# Surrogate-model predictions for possibly hypothetical materials

orthorhombic HgZn2Te3 (110) (Cmc21) by an ML model of the study of adsorption in HSE06 (starting from r2SCAN's structures) => E_ads(N) from HSE06 2.49 eV
trigonal NiPt2Ag12Au21 (0001) (P-3m1) by ML-RPBE => RPBE adsorption energy of COOH 0.21 eV
YCuBO (P4/nmm), (001) surface by ML-RPBE => E_ads(O) from RPBE -1.15 eV
Sc8Co3Sn4Bi3 (Cmcm), (010) surface by ML-RPBE => RPBE adsorption energy of CO -0.88 eV
orthorhombic RhZn4 (010) (Ccce) by an ML model of the study of adsorption in HSE06+D4 (starting from r2SCAN+rVV10's structures) => E_ads(O) from HSE06+D4 0.33 eV
rhombohedral HfTaN2 (0001) (R-3m) by an ML model of the study of adsorption in HSE06+D4 (starting from r2SCAN's structures) => E_ads(N) from HSE06+D4 -1.39 eV
rhombohedral Dy2Cu12Al5 (11-20) (R-3m) by ML-DFT-r2SCAN => ΔE_H* (r2SCAN) -0.93 eV
tetragonal Mn13Si3 (110) (P4mm) by ML-RPBE => E_ads(H) from RPBE -0.66 eV
tetragonal TlAg2Te2 (001) (I4/mmm) by ML-DFT-r2SCAN => ΔE_H* (r2SCAN) 0.55 eV
VRh4Ge3 (I4/mcm), (110) surface by an ML model of the study of adsorption in HSE06+D4 (starting from r2SCAN's structures) => E_ads(H) from HSE06+D4 -0.55 eV
ZrRh4Al3 (R-3m), (10-14) surface by ML-RPBE => RPBE adsorption energy of OOH 2.35 eV
Cu3MoTe4 (P-43m), (100) surface by ML-BEEF-vdW, on RPBE's structures => adsorption energy ΔE_ads of CO calculated with the BEEF-vdW functional -0.96 eV
Sr3GaO (Pm-3m), (100) surface by an ML model of the study of adsorption in HSE06 (starting from r2SCAN's structures) => adsorption energy E_ads of H2O calculated with the HSE06 hybrid functional -0.78 eV
cubic In2CrS4 (110) (Fd-3m) by ML-RPBE => E_ads(O) from RPBE 0.68 eV
orthorhombic Y3ScAu2 (110) (Pmc21) by ML-RPBE => E_ads(H) from RPBE -0.87 eV
monoclinic Mn2Al3Si2 (11-1) (Cm) by ML-RPBE => E_ads(N) from RPBE -0.79 eV
cubic SrNd4Sb12 (321) (Im-3) by an ML model of the study of adsorption in HSE06 (starting from r2SCAN+rVV10's structures) => adsorption energy E_ads of CO calculated with the HSE06 hybrid functional -0.54 eV
rhombohedral ordered Ti0.5Hf0.5N (10-14) (R-3m) by an ML model of the study of adsorption in HSE06+D4 (starting from r2SCAN's structures) => E_ads(S) from HSE06+D4 -1.58 eV
tetragonal TcAu2 (001) (I4/mmm) by an ML model of the study of adsorption in HSE06 (starting from r2SCAN's structures) => E_ads(H) from HSE06 0.07 eV
monoclinic Cs2VTe2S (31-2) (C2/m) by an ML model of the study of adsorption in HSE06 (starting from r2SCAN+rVV10's structures) => E_ads(S) from HSE06 0.09 eV
tetragonal AgAlTe2 (110) (I-42d) by an ML model of the study of adsorption in HSE06+D4 (starting from r2SCAN's structures) => E_ads(O) from HSE06+D4 0.58 eV
RuIn2 (Pnma), (101) surface by ML-RPBE => E_ads(H) from RPBE -0.38 eV
tetragonal MgAl8 (112) (I4/mmm) by ML-DFT-r2SCAN => r2SCAN Ead(H2O) -0.58 eV
SrZnSi (P-6m2), (11-20) surface by ML-DFT-r2SCAN => r2SCAN Ead(COOH) -1.90 eV